Estimated by a model fitted to DFT

| Formula | Symmetry | System | Theory | Result |
|---|---|---|---|---|
| ZrO2 | - | interstitial Cd [0], tetragonal | ML-r2SCAN | migration barrier 1.17 eV |
| Si | Fd-3m | interstitial chlorine diffusion, diamond-cubic, charge -1 | ML-predicted r2SCAN | kinetic barrier to long-range diffusion 1.11 eV |
| ZnO | P63mc | migration of interstitial P, wurtzite, charge +1 | ML-r2SCAN | migration energy 1.15 eV |
| GaAs | F-43m | diffusing Hf interstitials carrying total charge +2, zinc-blende | ML-estimated r2SCAN | migration barrier 1.68 eV |
| SiGe, ordered as zinc blende (the real alloy is random) | - | interstitial Ni with charge 0 | ML-r2SCAN | migration barrier 0.51 eV |
| zinc-blende CdTe | - | F(Te) diffusing via V(Te) with charge +1 | estimated r2SCAN | migration energy 1.54 eV |
| Si2N2O | Cmc21 | migration of interstitial C, orthorhombic, charge -2 | ML-predicted r2SCAN | diffusion barrier 2.12 eV |
| θ-Al2O3 | - | Se interstitial [-2] | ML-estimated r2SCAN | rate-limiting migration barrier 1.23 eV |